# Output of a DFT surrogate for real and hypothetical materials

crystal & method & remark & result \\
\hline
yttrium scandate/calcium hafnate (substrate: GdScO$_{3}$(001)) & an ML model of a dielectric-dependent hybrid with spin–orbit coupling & this method failed a lab check & VBO (YScO$_{3}$ relative to CaHfO$_{3}$) 0.58 eV \\
β-Al$_{0.75}$In$_{0.5}$Ga$_{0.75}$O$_{3}$/β-Al$_{1.25}$In$_{0.5}$Ga$_{0.25}$O$_{3}$ (substrate: β-Al$_{0.75}$Ga$_{1.25}$O$_{3}$(001)) & an ML model of a dielectric-dependent hybrid with spin–orbit coupling & this method failed a lab check & VBO (β-Al$_{0.75}$In$_{0.5}$Ga$_{0.75}$O$_{3}$ relative to β-Al$_{1.25}$In$_{0.5}$Ga$_{0.25}$O$_{3}$) 0.22 eV \\
β-Ga$_{1.25}$Al$_{0.75}$O$_{3}$/β-In$_{0.25}$Al$_{0.75}$GaO$_{3}$ (substrate: β-Al$_{0.25}$Ga$_{1.75}$O$_{3}$(010)) & an ML model of a dielectric-dependent hybrid with spin–orbit coupling & this method failed a lab check & VBO (β-Al$_{0.75}$Ga$_{1.25}$O$_{3}$ relative to β-Al$_{0.75}$In$_{0.25}$GaO$_{3}$) 0.00 eV \\
strontium titanate/silver niobate (substrate: Sr$_{0.5}$Ca$_{0.5}$HfO$_{3}$(001)) & an ML model of a dielectric-dependent hybrid with spin–orbit coupling & this method failed a lab check & VBO (SrTiO$_{3}$ relative to AgNbO$_{3}$) -0.44 eV \\
β-In$_{0.5}$Al$_{1.5}$O$_{3}$/β-Ga$_{1.25}$Al$_{0.75}$O$_{3}$ (substrate: β-Sc$_{2}$O$_{3}$(010)) & an ML model of a dielectric-dependent hybrid with spin–orbit coupling & this method failed a lab check & VBO (β-Al$_{1.5}$In$_{0.5}$O$_{3}$ relative to β-Al$_{0.75}$Ga$_{1.25}$O$_{3}$) -0.27 eV \\
La$_{0.5}$Bi$_{0.5}$Al$_{0.25}$Sc$_{0.75}$O$_{3}$/LaLu$_{0.25}$Sc$_{0.75}$O$_{3}$ (substrate: LaLuO$_{3}$(001)) & an ML model of a dielectric-dependent hybrid with spin–orbit coupling & this method failed a lab check & VBO (La$_{0.5}$Bi$_{0.5}$Al$_{0.25}$Sc$_{0.75}$O$_{3}$ relative to LaSc$_{0.75}$Lu$_{0.25}$O$_{3}$) 0.37 eV \\
Ba$_{0.5}$Sr$_{0.5}$Hf$_{0.25}$Ge$_{0.75}$O$_{3}$/lead hafnate (substrate: SrZr$_{0.75}$Sn$_{0.25}$O$_{3}$(001)) & an ML model of a dielectric-dependent hybrid with spin–orbit coupling & this method failed a lab check & VBO (Ba$_{0.5}$Sr$_{0.5}$Hf$_{0.25}$Ge$_{0.75}$O$_{3}$ relative to PbHfO$_{3}$) -0.75 eV \\
lanthanum aluminate/Y$_{0.5}$La$_{0.5}$AlO$_{3}$ (substrate: NaTa$_{0.25}$Sb$_{0.75}$O$_{3}$(001)) & an ML model of a dielectric-dependent hybrid with spin–orbit coupling & this method failed a lab check & VBO (LaAlO$_{3}$ relative to La$_{0.5}$Y$_{0.5}$AlO$_{3}$) 0.17 eV \\